Output of a DFT surrogate for known or invented materials.

Calculations on the (11-21) surface of Ta2In5Si6 [P6222] with ML-RPBE yield a DFT (RPBE) adsorption energy for O* of -1.08 eV.
With ML-RPBE, we obtain for the (10-11) surface of BaAl2C2 [R32] a DFT (RPBE) adsorption energy for C* of 2.61 eV.
With ML-RPBE, we obtain for the (100) facet of Th3Co2NiGe3 [P21/c, no. 14] a DFT (RPBE) adsorption energy for S* of -2.41 eV.
Calculations on the (011) facet of Sm6Cd4S7O9 [Pmmm, no. 47] with an ML model of the study of adsorption in HSE06 (starting from r²SCAN's structures) yield a ΔE_ads(CO) at the HSE06 level of -0.52 eV.